KBa₂ScCd₂O₆ (P3, #143) was studied in ML-HSE06, where its estimated energy gap equals 3.1 eV.

Within ML-r2SCAN, crystalline Zn deposited on HfSiO₄ (remark: a learned potential made the glass) is found to have an unrelaxed work of separation of 0.3 J m-2.

Within ML-r2SCAN, glassy Mg–Si–Y–O (23.2 at.% Mg, 12.6 at.% Si, 6.3 at.% Y and 57.9 at.% O) (remark: a learned potential made the glass) is found to have a formation energy of -3.1 eV atom⁻¹.

Within ML-r2SCAN on a learned potential's paths, S vacancy diffusion in Ca₂Ti₇S₁₆ (R3̄, #148) (ion charge: -2, path: the easiest) is found to have a migration barrier of 1.0 eV.

NH₄B₃O₅ (C2/c, #15) was studied in ML-r2SCAN, where its electronic part of the relative permittivity (εel) equals 2.6.

A neutral Ti vacancy in TiRh (Pm-3m) (Ti-rich) was studied in ML-r2SCAN, where its energy of formation equals 1.1 eV.

glassy W–Hf–Zr–P–O (10.7 at.% W, 8.1 at.% Hf, 5.2 at.% Zr, 4.9 at.% P and 71.1 at.% O) was studied in ML-r2SCAN+rVV10 (remark: a learned potential made the glass), where its Young modulus equals 59 GPa.

amorphous Ge13Sb77S10 was studied in an ML model of a learned potential, where its ρ_mass equals 5.6 g/cc.

an AlAs₀.₉₃₇₅P₀.₀₆₂₅/In₀.₃₇₅Ga₀.₆₂₅As₀.₅₆₂₅P₀.₄₃₇₅ heterostructure (substrate: GaSb(110)) was studied in ML-HSE06+SOC (remark: this method failed a lab check), where its CBM of the second layer relative to the first layer equals -0.7 eV.

TiBr₂O₆F₂ (I4̄2m, #121) was studied in ML-r2SCAN+rVV10, where its hole eff. mass equals 3 m_e.

Within ML-r2SCAN+rVV10, Al (111)/B-terminated HfB₂ (0001) (aluminium diboride type) (remark: this method failed a lab check) is found to have an ideal work of separation (W_sep) of 3.5 J m-2.

Within ML-r2SCAN+rVV10, Pbcm CaNb2O4(100) on P63/mmc Ti3SiC2(10-12), fit 3 (remark: this method failed a lab check) is found to have a separation work of 1.8 J m-2.

Within ML-r2SCAN, crystalline HfRhN2 on amorphous HfO2 with 4.5 O/nm² between them (remark: a learned potential made the glass) is found to have an unrelaxed work of separation of 4.5 J m-2.

Within ML-r2SCAN and r2SCAN+rVV10, TaNi₁₄Sn₇Br₄₇ (R3m, #160) is found to have a low-frequency dielectric constant of 9.

Within ML-r2SCAN+rVV10 with HSE06 band edges, the orthorhombic AlInN₂ (100) [wurtzite (11-20)]/rock-salt HoN (100) heterointerface, coincidence cell 2 (remark: 4f levels left out) is found to have a VBM of the film relative to the substrate of -0.9 eV.

Within ML-r2SCAN+rVV10, 1L TiS₃/Al (111) is found to have an unrelaxed work of separation W_sep of 1.4 J m-2.